non-crystalline Si0.44Ti0.39P0.17O1.25N0.56 by ML-r2SCAN+rVV10 (remark: a learned potential made the glass) => E-modulus 114 GPa
a-Y74Zn26 by ML-r2SCAN meta-GGA (remark: a learned potential made the glass; the modulus is about 15% above a fully relaxed glass's) => E-modulus 42 GPa
a-Zr73Ca27 by ML-r2SCAN meta-GGA (remark: a learned potential made the glass; the modulus is about 15% above a fully relaxed glass's) => E-modulus 40 GPa
amorphous B–Ba–Si–O–N (17.8 at.% B, 15.1 at.% Ba, 11.6 at.% Si, 36.6 at.% O and 18.9 at.% N) by ML-r2SCAN+rVV10 (remark: a learned potential made the glass) => E-modulus 51 GPa
amorphous Zr79Sc21 oxynitride with 60% N by ML-r2SCAN+rVV10 (remark: a learned potential made the glass) => E-modulus 150 GPa
amorphous B68Si32 at 3.084 g/cm³ by ML-r2SCAN+rVV10 (remark: a learned potential made the glass) => E-modulus 328 GPa
non-crystalline Ga2O3-In2O3-SnO2 (32 mol% Ga2O3 and 24.2 mol% In2O3, balance SnO2) by ML-r2SCAN+rVV10 (remark: a learned potential made the glass) => E-modulus 119 GPa
non-crystalline Se48Zn33Te19 by ML-r2SCAN+rVV10 (remark: a learned potential made the glass) => E-modulus 28 GPa